Estimated by a model fitted to DFT

| Formula | Method | Remark | Work of separation [J m-2] |
|---|---|---|---|
| P63/mmc Be(0001) on Ibam Ba2ZnBi2(110) | surrogate r2SCAN+rVV10 | this method failed a lab check: work of separation | 0.93 |
| Fm-3m NdSb(100) on Pnma Pd3B(001) | surrogate r2SCAN+rVV10 | - | 2.02 |
| orthorhombic scandium monogermanide (111) on hexagonal Hf5Ge3(10-10) | surrogate r2SCAN+rVV10 | - | 3.09 |
| tetragonal TiGa3(001) on face-centered cubic lead(100) | surrogate r2SCAN+rVV10 | - | 1.43 |
| P4/mmm BaNb4O6(001) on P-3m1 CaMg2As2(10-11) | surrogate r2SCAN+rVV10 | this method failed a lab check: work of separation | 1.34 |
| trigonal zirconium disulfide (0001) on zinc-blende boron nitride (110) | surrogate r2SCAN+rVV10 | - | 0.3 |
| Cmc21 MoP2(010) on R-3c NaNO3(10-14) | surrogate r2SCAN+rVV10 | this method failed a lab check: work of separation | 0.27 |
| cubic LaCd(100) on monoclinic Pd7Se2(10-1) | surrogate r2SCAN+rVV10 | - | 3.82 |